compound & space group & functional & remark & result \\
\hline
a-TaO$_{1.52}$N$_{0.65}$ on In$_2$AsP & - & ML-r2SCAN with hybrid band edges & a learned potential made the glass; this method failed a lab check & electron injection barrier 1.7 eV \\
C$_{14}$H$_{10}$N$_4$O$_4$ & P$\bar{1}$, no. 2 & ML-r2SCAN meta-GGA & - & optical dielectric constant calculated with r2SCAN 3.2 \\